Estimates for ideal, clean interfaces

## Im-3m V(100)/Pnma SrHfO₃(010) junction
ML-r2SCAN+rVV10 results
remark: this method failed a lab check: work of separation
work of separation: 2.56 J m-2

## Im-3m Fe(110)/P-3m1 CaMg₂Bi₂(0001) junction
ML-r2SCAN+rVV10 results
remark: this method failed a lab check: work of separation
work of separation: 1.76 J m-2